At the ML-r2SCAN+rVV10 with HSE06 band edges level, the NaLuS2 (10-14) (R-3m)/InP (110) (F-43m) interface shows a band offset VBM(film) − VBM(substrate) of -1.10 eV.

According to ML-r2SCAN+rVV10 with HSE06 band edges, the Xe (111) (Fm-3m)/AlSb (100) (F-43m) interface has a band offset VBM(film) − VBM(substrate) of -3.25 eV.

According to ML-r2SCAN+rVV10 with HSE06 band edges, the BN (110) (F-43m)/BaGeF6 (01-12) (R-3m) interface has a band offset VBM(film) − VBM(substrate) of 3.90 eV.

According to ML-r2SCAN+rVV10 with HSE06 band edges, the PrOCl (001) (P4/nmm)/LiCl (100) (Fm-3m) interface (remark: 4f levels left out) has a band offset VBM(film) − VBM(substrate) of 0.13 eV.

According to ML-r2SCAN+rVV10 with HSE06 band edges, the ScAlN2 (110) (Pmc2_1) [wurtzite (10-10)]/CaBr2 (110) (Pnnm) interface has a band offset VBM(film) − VBM(substrate) of 1.43 eV.

At the ML-r2SCAN+rVV10 with HSE06 band edges level, the Te4O9 (0001) (R-3)/Ta2O5 (100) (C2/c) interface shows a band offset VBM(film) − VBM(substrate) of 0.55 eV.

According to ML-r2SCAN+rVV10 with HSE06 band edges, the InGaO3 (0001) (P6_3/mmc)/SnO2 (101) (P4_2/mnm) interface has a band offset VBM(film) − VBM(substrate) of -0.01 eV.

At the ML-r2SCAN+rVV10 with HSE06 band edges level, Fm-3m SrO(100) on Fd-3m Si(110), fit 3 shows a band offset VBM(film) − VBM(substrate) of -2.47 eV.

At the ML-r2SCAN+rVV10 with HSE06 band edges level, the InAs (110) (F-43m)/CuInS2 (110) (I-42d) interface shows a band offset VBM(film) − VBM(substrate) of 0.35 eV.

According to ML-r2SCAN+rVV10 with HSE06 band edges, the ThOSe (001) (P4/nmm)/ZnSe (110) (F-43m) interface has a band offset VBM(film) − VBM(substrate) of -0.25 eV.

At the ML-r2SCAN+rVV10 with HSE06 band edges level, the SnF4 (001) (I4/mmm)/PtP2 (100) (Pa-3) interface shows a band offset VBM(film) − VBM(substrate) of -4.76 eV.

At the ML-r2SCAN+rVV10 with HSE06 band edges level, the Mg2Si (111) (Fm-3m)/RbLuO2 (0001) (R-3m) interface shows a band offset VBM(film) − VBM(substrate) of -0.01 eV.

At the ML-r2SCAN+rVV10 with HSE06 band edges level, the PbSe (110) (Fm-3m)/Lu2O3 (100) (Ia-3) interface shows a band offset VBM(film) − VBM(substrate) of 2.84 eV.

According to ML-r2SCAN+rVV10 with HSE06 band edges, R-3m RbTbS2(10-14) on Fd-3m Si(110), fit 2 (remark: 4f levels left out) has a band offset VBM(film) − VBM(substrate) of -1.73 eV.

At the ML-r2SCAN+rVV10 with HSE06 band edges level, the CaMoO4 (101) (I4_1/a)/CaZnF4 (112) (I4_1/a) interface shows a band offset VBM(film) − VBM(substrate) of 1.85 eV.

At the ML-r2SCAN+rVV10 with HSE06 band edges level, R-3c Ga2O3(0001) on F-43m NbFeSb(110) shows a band offset VBM(film) − VBM(substrate) of -3.35 eV.

At the ML-r2SCAN+rVV10 with HSE06 band edges level, the ZnSe (110) (F-43m)/CdZnTe2 (100) (P-4m2) [zincblende (110)] interface, coincidence cell 2 shows a band offset VBM(film) − VBM(substrate) of -0.69 eV.

According to ML-r2SCAN+rVV10 with HSE06 band edges, the Ba4Ta2O9 (0001) (P6_3/m)/SnO2 (110) (P4_2/mnm) interface, coincidence cell 3 has a band offset VBM(film) − VBM(substrate) of 2.51 eV.

According to ML-r2SCAN+rVV10 with HSE06 band edges, the ZnSe (110) (F-43m)/MgB4 (100) (Pnma) interface has a band offset VBM(film) − VBM(substrate) of -2.02 eV.

According to ML-r2SCAN+rVV10 with HSE06 band edges, the ZnSnF6 (01-12) (R-3)/MgAs4 (100) (P4_12_12) interface has a band offset VBM(film) − VBM(substrate) of -5.45 eV.

At the ML-r2SCAN+rVV10 with HSE06 band edges level, the BaTiF6 (11-20) (R-3m)/TeO2 (101) (P4_12_12) interface shows a band offset VBM(film) − VBM(substrate) of -3.33 eV.

According to ML-r2SCAN+rVV10 with HSE06 band edges, Pnma LaYO3(100) on P-3m1 CaMg2N2(0001) has a band offset VBM(film) − VBM(substrate) of -2.77 eV.

At the ML-r2SCAN+rVV10 with HSE06 band edges level, the KMgF3 (100) (Pm-3m)/HfO2 (100) (P4_2/nmc) interface shows a band offset VBM(film) − VBM(substrate) of -2.73 eV.

At the ML-r2SCAN+rVV10 with HSE06 band edges level, I41/amd ZrSiO4(110) on Fm-3m LiF(100) shows a band offset VBM(film) − VBM(substrate) of 1.59 eV.